# Values estimated by a neural network for known or invented materials (not first-principles results)

ScPd on SiGe(110); ML-DFT-r2SCAN; interfacial energy 0.18 J/m2
BaSnO2 (P21/c), absolute temperature 300 K; ML-r²SCAN+rVV10; κL (isotopically pure) 1.44 W/m·K
RbK2LiGe3Si (Pnma), (011) slab; ML-DFT-r2SCAN; E_surf 0.30 J/m2
CsTh3Al2GaP3 (C2/m); ML-r²SCAN+rVV10; shear elastic modulus 29.8 GPa
Li4Sn2Hg2TeSe7 (I-4); ML-DFT-r2SCAN; predicted band gap 1.42 eV
Im-3m Mo(111) on F-43m CuI(110); ML-r²SCAN+rVV10 (remark: this method failed a lab check); ideal work of separation 1.77 J/m2
Er3InC (R3m); ML-DFT-HSE06 (remark: 4f levels left out); predicted band gap 0.00 eV
C5H5BrClN (Pca21); ML-r²SCAN+rVV10; bulk modulus K 12.7 GPa
Mg2Cd3Se5 (I-4m2), native selenium interstitial; ML-DFT-HSE06 (remark: further charges may be stable); (0/+) CTL above the VBM 0.41 eV
amorphous Ga27Te73; ML-DFT-HSE06 (remark: a learned potential made the glass); predicted E_gap (excl. tail states) 1.37 eV
BaYSi4N7 (P63mc); ML-DFT-r2SCAN; static dielectric constant κ 12.9
VAu5BeSb3 (P4/mmm), Au_i migration, path: the easiest; ML-r²SCAN on a learned potential's paths; migration energy 0.25 eV